Calculated results with some random noise added

bixbyite In2O3 (Ia-3), Sn atom occupying an In site paired with Zr replacing an In atom by approximate HSE06 → neutral complex dissociation energy -0.54 eV